ML-DFT (r2SCAN) predicts that Gd4Sn2S (I-42d) has a reflectance (550 nm) of 41.2 %. ML-r2SCAN with spin–orbit coupling gives Cs2SrHfH8 (I-4, no. 82) a valence spin splitting coefficient α of 0.1085 eV Å.